Estimates, from a fitted model

For each compound: ML-estimated lattice constant a [Å]; ML-estimated highest phonon frequency [cm⁻¹]; ML-estimated Debye temperature θ_D [K]
LiFe₀.₉Al₀.₁N (P4/nmm) is 4.039 742 525
SiSP₃O₁₁ (R3̄c) is 8.35 1330 517
Au2Bi2Cl8Rb2S3 (P-62c) is 10.37 423 139
K₂NaLuBr₆ (Fm3̄m) is 10.77 213 154
NiMnVAl (F4̄3m) is 5.857 341 470
La0.69Y0.31Ni5 (P6/mmm) is 5.186 299 365
GdRh₂P₂ (I4/mmm) is 3.992 438 336
Sr2CuVO3S (P4/nmm) is 3.875 653 363
CeVTl (P-62m) is 6.58 218 189
Cs₂RbOsCl₆ (Fm3̄m) is 11.28 325 136
Al₄Ge₂RuTm₂ (I4/mmm) is 4.162 370 337
LaGeRh (I4₁md) is 5.021 252 221
V₈B (P4₂/mnm) is 7.72 571 500
Er5InAu2 (I4/mcm) is 9.14 167 183
Pt₃Co₀.₂Pd₁.₈ (P3̄m1) is 3.540 222 262
Pb₁.₆₉Bi₀.₃₁Pd (I4/mcm) is 7.71 151 156
LiNb0.9Ta0.1O3 (R3c) is 5.325 881 520
Mn₂NbSn (Fm3̄m) is 6.017 243 334
LaAu₃ (Pm3̄m) is 5.079 129 161
Ce₃ZrS₈ (Fm3̄m) is 8.39 360 293
Zn₃Sb₄(OCl)₆ (I4̄3m) is 8.85 643 230
Yb₀.₉₆Eu₀.₀₄MnSb₂ (P4/nmm) is 4.302 190 205
MoIn₅Pt (P4/mmm) is 6.048 220 208
Cu₀.₄Co₂.₆O₄ (Fd3̄m) is 8.65 682 480
TiCu₂ (Fd3̄m) is 4.138 283 366
BaTi₂GdO₅ (P4/mmm) is 3.908 635 450
Ce0.99La0.01Cu1.11As2 (P4/nmm) is 4.160 214 272
NiZrCl₆ (R3̄) is 6.54 370 223
Cs2HfBr0.12Cl5.88 (Fm-3m) is 10.44 325 144
Ti₂Ge₀.₅₁As₀.₄₉C (P6₃/mmc) is 3.176 625 607
CsSr2Ni2Cl9 (R-3m) is 7.07 325 199
Bi₀.₅Na₀.₅Ti₀.₄₃Zr₀.₅₇O₃ (R3c) is 5.305 805 399